Estimates for ideal, clean interfaces

body-centered cubic W(110) with an Y2C(10-14) overlayer was studied in ML-predicted r2SCAN+rVV10, where its separation work equals 2.94 J m⁻².